Surrogate-model predictions

Task: estimate the ML-HSE06 result for Ni_Ga + V_Ga complex, q = +4 in β-Ga2O3.
Answer: migration barrier 2.91 eV

Task: estimate the ML-estimated r2SCAN result for Zr_Si–V_Si pair in TiSi2 (space group Fddd) (C54).
Answer: migration energy 1.6 eV

Q: What does ML-HSE06 give for migration of interstitial molybdenum in SiC (space group P63mc) (4H, charge +2)?
A: The kinetic barrier to long-range diffusion is 2.95 eV.

Task: estimate the ML-r2SCAN result for interstitial Lu with charge +3 in rhombohedral LiTaO3.
Answer: migration barrier 2.75 eV

Task: estimate the ML-predicted r2SCAN result for the +1 state of vacancy-assisted P on O sites (with V_O) in θ-Al2O3.
Answer: long-range migration barrier 2.77 eV

Q: What does surrogate r2SCAN give for As interstitial in charge state +1 in La2O3 (hexagonal)?
A: The rate-limiting migration barrier is 1.06 eV.

Q: What does ML-estimated r2SCAN give for C(i), q = +2 in HfO2 (polar orthorhombic)?
A: The migration barrier is 1.08 eV.

Task: estimate the ML-predicted HSE06 result for Co_i carrying total charge +1 in ZrO2 (space group P21/c) (monoclinic).
Answer: hopping barrier for long-range diffusion 2.85 eV

Q: What does surrogate HSE06 give for interstitially diffusing C, q = +2 in BAs (space group F-43m) (zinc-blende)?
A: The long-range migration barrier is 1.33 eV.

Task: estimate the ML-estimated r2SCAN result for Ca-site Ge with an adjacent Ca vacancy in charge state -2 in CaF2 (space group Fm-3m) (fluorite-type).
Answer: energy barrier for diffusion (excluding formation) 1.71 eV

Task: estimate the ML-estimated r²SCAN result for vanadium interstitial migration in SnO2 (space group P4_2/mnm, tetragonal) (rutile, charge state +2).
Answer: migration barrier 0.97 eV

Q: What does ML-predicted HSE06 give for mobile interstitial Hf carrying total charge 0 in GaP (space group F-43m) (zinc-blende)?
A: The migration enthalpy is 1.62 eV.

Q: What does ML-estimated r2SCAN give for Ta_i^+1 in ZnS (space group F-43m) (zinc-blende)?
A: The migration energy is 1.08 eV.

Task: estimate the ML-estimated HSE06 result for Nb on Ge moving with a neighbouring V_Ge carrying total charge -3 in GeO2 (rutile).
Answer: activation energy for migration 3.29 eV

Q: What does ML-estimated HSE06 give for the Co interstitial with charge +1 in zinc-blende ZnTe?
A: The migration barrier is 0.49 eV.

Q: What does estimated r2SCAN give for W(Si) diffusing via V(Si) in fluorite-type CoSi2?
A: The rate-limiting migration barrier is 2.23 eV.